Estimates for ideal, clean interfaces

{"formula": "hexagonal Ru(0001)/cubic MgAg(111) junction", "xc": "surrogate r2SCAN+rVV10", "work of separation [J/m²]": 2.95}
{"formula": "trigonal Sc2C(0001)/cubic CoSi2(111) junction", "xc": "surrogate r2SCAN+rVV10", "work of separation [J/m²]": 3.43}
{"formula": "I4/mmm Sr3Ti2O7(001) on I-42d ZnSnP2(110)", "xc": "surrogate r2SCAN+rVV10", "work of separation [J/m²]": 0.81}
{"formula": "C15 LuIr2(111)/cubic Laves phase YNi2(111) junction", "xc": "surrogate r2SCAN+rVV10", "work of separation [J/m²]": 5.09}
{"formula": "kagome CoSn(10-10)/cubic MgAg(111) junction", "xc": "surrogate r2SCAN+rVV10", "work of separation [J/m²]": 2.58}
{"formula": "orthorhombic NiSi(001)/cubic CaF2(111) junction", "xc": "surrogate r2SCAN+rVV10", "remark": "this method failed a lab check: work of separation", "work of separation [J/m²]": 0.61}
{"formula": "tetragonal Co2B(101)/C40 NbGe2(10-10) junction", "xc": "surrogate r2SCAN+rVV10", "work of separation [J/m²]": 3.85}
{"formula": "Pnma ZrPtGe(100) on Fm-3m KH(100)", "xc": "surrogate r2SCAN+rVV10", "remark": "this method failed a lab check: work of separation", "work of separation [J/m²]": 1.2}
{"formula": "orthorhombic PdSi(111)/tetragonal MoSi2(101) junction", "xc": "surrogate r2SCAN+rVV10", "work of separation [J/m²]": 2.87}
{"formula": "hcp Er(0001)/monoclinic MoO2(010) junction", "xc": "surrogate r2SCAN+rVV10", "work of separation [J/m²]": 3.87}
{"formula": "bcc Cr(110)/tetragonal AgAlSe2(101) junction", "xc": "surrogate r2SCAN+rVV10", "remark": "this method failed a lab check: work of separation", "work of separation [J/m²]": 1.9}
{"formula": "cubic Cu3Au(110)/tetragonal HgCdTe2(100) [zincblende (110)] junction", "xc": "surrogate r2SCAN+rVV10", "remark": "this method failed a lab check: work of separation", "work of separation [J/m²]": 1.45}
{"formula": "cubic Laves phase ZrW2(110)/tetragonal MoO2(100) junction", "xc": "surrogate r2SCAN+rVV10", "work of separation [J/m²]": 3.51}
{"formula": "P-3m1 PtSe2(0001) on P42/nmc Nb4O5(201)", "xc": "surrogate r2SCAN+rVV10", "work of separation [J/m²]": 1.17}
{"formula": "Pm-3m PaIr3(111) on R-3m PtTe(0001)", "xc": "surrogate r2SCAN+rVV10", "work of separation [J/m²]": 2.13}
{"formula": "hexagonal LaCu2(10-11)/cubic YSe(100) junction", "xc": "surrogate r2SCAN+rVV10", "work of separation [J/m²]": 1.27}
{"formula": "cubic FeNi3(110)/hexagonal Zn(10-10) junction", "xc": "surrogate r2SCAN+rVV10", "work of separation [J/m²]": 3.47}
{"formula": "orthorhombic SrSi6N8(010)/tetragonal KAlF4(001) junction", "xc": "surrogate r2SCAN+rVV10", "work of separation [J/m²]": 0.19}
{"formula": "hexagonal Hf(10-10)/α-Ga(001) junction", "xc": "surrogate r2SCAN+rVV10", "work of separation [J/m²]": 3.15}
{"formula": "SiC(100) [F-43m]/trigonal CaMg2N2(0001) junction", "xc": "surrogate r2SCAN+rVV10", "work of separation [J/m²]": 3.25}
{"formula": "C15 YRh2(111)/cubic InSb(100) junction", "xc": "surrogate r2SCAN+rVV10", "remark": "this method failed a lab check: work of separation", "work of separation [J/m²]": 2.86}
{"formula": "fcc Pd(111)/rhombohedral HgIn(10-14) junction", "xc": "surrogate r2SCAN+rVV10", "work of separation [J/m²]": 2.82}
{"formula": "cubic LaPt2(100)/tetragonal Ba4Sb2O(001) junction", "xc": "surrogate r2SCAN+rVV10", "remark": "this method failed a lab check: work of separation", "work of separation [J/m²]": 1.5}
{"formula": "tetragonal Ba2Nb5O9(001)/D8m V5Si3(100) junction", "xc": "surrogate r2SCAN+rVV10", "work of separation [J/m²]": 2.48}
{"formula": "hexagonal TaS2(0001)/cubic ZrN(100) junction", "xc": "surrogate r2SCAN+rVV10", "work of separation [J/m²]": 1.97}
{"formula": "tetragonal Pd4S(001)/hexagonal AlB2(0001) junction", "xc": "surrogate r2SCAN+rVV10", "work of separation [J/m²]": 4.88}
{"formula": "Pb(001)–B-terminated VB2(0001) interface", "xc": "surrogate r2SCAN+rVV10", "remark": "this method has passed no lab check, and failed one on pairs that react", "work of separation [J/m²]": 1.55}
{"formula": "L12 ThRh3(110)/orthorhombic SrSnO3(010) junction", "xc": "surrogate r2SCAN+rVV10", "remark": "this method failed a lab check: work of separation", "work of separation [J/m²]": 2.8}
{"formula": "P4/mbm Mo3B2(100) on Fm-3m VN(100)", "xc": "surrogate r2SCAN+rVV10", "work of separation [J/m²]": 3.23}
{"formula": "Be(0001)–NbB(010) interface", "xc": "surrogate r2SCAN+rVV10", "remark": "this method has passed no lab check, and failed one on pairs that react", "work of separation [J/m²]": 4}
{"formula": "hexagonal Zr(10-11)/cubic TiRu(110) junction", "xc": "surrogate r2SCAN+rVV10", "work of separation [J/m²]": 4.15}
{"formula": "B2 TiRe(110)/rhombohedral KErTe2(10-14) junction", "xc": "surrogate r2SCAN+rVV10", "remark": "this method failed a lab check: work of separation", "work of separation [J/m²]": 1.69}